Machine-learning estimates, not calculations

Formula; Space group; Case; Method; Remark; Result
alpha-quartz SiO2; P3221; nearest-neighbor pair of an extra, interstitial H atom and interstitial Cu; estimated HSE06; shallow levels aren't counted; thermodynamic charge transition level (+2/0) from the valence band 3.42 eV
monoclinic HfO2; -; nearest-neighbour pair of the O vacancy and the Fe interstitial; estimated HSE06; shallow levels aren't counted; 0/-1 level relative to the VBM 5.05 eV